film of RbTmO2(10-14) (R-3m) on K2PdCl4(100) (P4/mmm)
functional: ML-r2SCAN+rVV10
remark: this method failed a lab check
work of separation: 0.29 J/m²

K3U4O12 (space group Im-3m), (100) surface
functional: ML-r2SCAN+rVV10
work function: 2.99 eV

InAlAs2(001) contacted by TiAl2
functional: ML-r2SCAN with HSE06 band edges
remark: this method failed a lab check
electron barrier: 0.42 eV

V4Zn5 (space group #139), (103) surface plane
functional: ML-DFT (r2SCAN)
work function: 3.99 eV

H-terminated diamond(100) contacted by Sn
functional: ML-DFT (r2SCAN)
interface energy: 0.69 J/m²

film of Ti6O(0001) (P-31c) on ScS(100) (Fm-3m)
functional: ML-r2SCAN+rVV10
remark: this method failed a lab check
work of separation: 2.36 J/m²

P-3m1 Ta2C(01-11) on R-3m Bi2Te2Se(0001)
functional: ML-r2SCAN+rVV10 with HSE06 band edges
remark: this method failed a lab check
electron barrier: -0.78 eV

Mg2Cd3Se5 (space group I-4m2), Tb on Cd's site
functional: ML-r2SCAN+rVV10 with HSE06 band edges
remark: further charges may be stable; 4f levels left out
transition level above valence band (+1/0): 2.22 eV

GdBiO3 (space group #62), (210) surface plane, from the bulk band edges
functional: ML-DFT (r2SCAN)
ionization energy: 5.34 eV

non-crystalline Si24Ge30Te26Se20
functional: ML-DFT (r2SCAN)
remark: a learned potential made the glass
static dielectric constant: 15.2

AuZn2Ni2 (space group #12)
functional: ML-DFT (r2SCAN)
bulk modulus: 157 GPa

non-crystalline As38S45Se17
functional: ML-hybrid DFT (HSE06)
remark: a learned potential made the glass
predicted gap without tail states: 2.52 eV

NaFeSe2 (space group #88)
functional: ML-DFT (r2SCAN)
static dielectric constant: 13.9

Ca2Mg4Sb3As (space group #4)
functional: ML-DD-r2SCANH with spin-orbit coupling
predicted band gap: 1.60 eV

film of Pd(001) on W-terminated W2B(001)
functional: ML-r2SCAN+rVV10
remark: this method failed a lab check
work of separation: 5.57 J/m²

Sc8Mn3SnS16 (space group #5)
functional: ML-r2SCAN, quasi-harmonic to first order
mean linear thermal expansion at 300 K by r2SCAN: 10.3 10⁻⁶/K